a-Si0.51Sr0.25B0.13P0.11O1.74
functional: ML-DFT (r2SCAN)
remark: a learned potential made the glass
ε(0): 6.3